In12Sb6Te4Se3 (P2/m); ML-r2SCAN+rVV10; highest plasma frequency 4.0 eV
Ge5 Pd6 Sn1 (Cmmm, No. 65); ML-DFT (r2SCAN); highest plasma frequency 5.8 eV
Al9 Mn10 Pd3 Sn2 (Immm, No. 71); ML-DFT (r2SCAN); highest plasma frequency 3.2 eV
Fe1 Ni6 Sb1 (P4/mmm, No. 123); ML-DFT (r2SCAN); highest plasma frequency 3.4 eV